Values estimated by a neural network for known or invented materials (not first-principles results).

When PrSbO4 (P21/c) is calculated with ML-r2SCAN, the electronic permittivity is 4.01.

We ran ML-r2SCAN on Hf3Sn on amorphous SiO2 (remark: a learned potential made the glass; this method failed a lab check) and found that its effective work function is 4.04 eV.

When Mg5Sn4 (P63/mcm) is calculated with ML-r2SCAN (remark: without LO-TO splitting), the highest zone-center phonon frequency is 247 cm⁻¹.

We ran ML-HSE06 on the (1 1 0) surface plane of BaBi2Al4O12 (P-42m) (from the bulk band edges) and found that its ionization potential is 7.56 eV.

When amorphous germanium-arsenic-selenium (13 at.% Ge, 19 at.% As and 68 at.% Se) is calculated with ML-r2SCAN+D3 (remark: a learned potential made the glass), the formation energy is -0.08 eV/atom.

When Ge on B's site in Ba2Ca(BO3)2 (C2/m) is calculated with ML-HSE06 (remark: further charges may be stable), the transition level above valence band (0/-1) is 3.20 eV.

We ran ML-r2SCAN with hybrid band edges on the a-In0.8Mg0.2O1.4/GaN insulator-semiconductor interface (remark: a learned potential made the glass; this method failed a lab check) and found that its electron barrier is -1.44 eV.

When Ca3Sn2GeW3O16 (I41/amd) is calculated with ML-HSE06, the static dielectric constant is 24.6.

We ran ML-r2SCAN+rVV10 on amorphous Si58Al42 oxynitride with 6% N (remark: a learned potential made the glass) and found that its Young's modulus is 97 GPa.

We ran ML-r2SCAN on Nb3Os (Pm-3n) and found that its estimated band gap is 0.00 eV.

We ran an ML model of the study of a defect (r2SCAN+rVV10, against HSE06's band edges) on the hydrogen interstitial in Na4AgCl5 (I4/m) (remark: further charges may be stable) and found that its defect's formation energy in mid-gap, under the growth that favours it is 2.48 eV.

We ran ML-r2SCAN+rVV10 with HSE06 band edges on a tetragonal WSi2(001) contact to cubic CaS(100), coincidence cell 2 (remark: this method failed a lab check) and found that its electron barrier is 1.18 eV.